Values estimated by a neural network for materials that may not exist (not calculations):

ML-r2SCAN gives Sr8Nb2In4RuO21 (P1) a shear modulus of 67 GPa. ML-r2SCAN+rVV10 gives an isolated Sb solute atom in orthorhombic phosphorus (Cmce) a heat of solution from its element of 0.89 eV. ML-r2SCAN+rVV10 predicts that V_Si (q = 0) in tetragonal ordered Co3Sn0.5Si0.5 (P4/mmm) (Si-rich regime) has a formation energy of 2.41 eV. ML-r2SCAN gives a film of Ir3Ag on amorphous Al2O3, with 2 O/nm² at the interface (remark: a learned potential made the glass) a unrelaxed work of separation of 1.62 J/m². ML-r2SCAN gives the (221) face of orthorhombic Fr2LiF4 (Cmce) a surface energy of 0.20 J/m². ML-r2SCAN+rVV10 gives C40-type NbSi2 (0001) covered by Pt (001) (remark: this method failed a lab check) a work of separation of 5.27 J/m². ML-r2SCAN predicts that triclinic Hf6Np4TiMn4V (P1) has a predicted band gap of 0.00 eV. ML-r2SCAN gives V5S2 (I4/mmm) a predicted band gap of 0.00 eV. an ML model of the study of adsorption in HSE06+D4 (starting from r2SCAN's structures) predicts that the (100) face of tetragonal AgSbN2 (P4/mmm) has an adsorption energy of Cl by HSE06+D4 of -0.50 eV. ML-r2SCAN predicts that a-SiO2/ThO_x/a-HfO2 (remark: a learned potential made the glass; this method failed a lab check; the HfO2 is largely crystalline) has a threshold shift of -0.413 V. ML-r2SCAN+D3 gives amorphous Si9Sb3Te75Se13 (remark: a learned potential made the glass) a predicted gap without tail states of 1.01 eV. ML-r2SCAN predicts that orthorhombic ZnPd2AuO6 (Cmmm) (remark: without LO-TO splitting) has a highest zone-center phonon of 681 cm⁻¹.